Estimates, from a fitted model

# ML-estimated total thermal conductivity [W/(cm K)]; ML-estimated tensile modulus [GPa]; ML-estimated Debye characteristic temperature [K]; ML-estimated melting temperature [K]
BaBe₂As₂ = 0.042 100 348 1829
R-3 Co2Re3S3 = 0.069 220 338 1686
Sn0.63Ca0.37Se = 0.010 64 233 1242
Ba3ScAl3H18 = 0.029 70 407 987
Yb₂Hg₄Si₃S₁₃ = 0.009 53 214 1252
Cl0.679Pt0.291S2 = 0.032 22 173 517
HoGeAsO6 = 0.069 210 517 1653
Pt0.12Re2.88Se4Cl = 0.013 45 167 1220